Machine-learning estimates, not calculations

ML-estimated HSE06 predicts that a vacancy on the O sublattice adjacent to one N atom in place of a host O atom in polar orthorhombic HfO2 has an association energy for N_O(-1) + v_O(+1) → N_O–v_O(0) of 0.42 eV. ML-predicted HSE06 predicts that a single Mn atom replacing Al paired with Be at an interstitial site at nearest-neighbour distance in alpha-Al2O3 in R-3c has a binding energy (positive if they attract) (Mn_Al(-1) + Be_i(0) → Mn_Al–Be_i(-1)) of 0.69 eV. surrogate HSE06 predicts that the nearest-neighbour configuration of the Y_C substitutional defect and Ga on the C sublattice in 4H-SiC has a binding energy associated with Ga_C(-1) + Y_C(0) → Ga_C–Y_C(-1) of 0.64 eV. surrogate HSE06 gives Ag on Si's site next to Al on Si's site in diamond cubic Si in Fd-3m a binding energy for all-neutral constituents of 1.37 eV.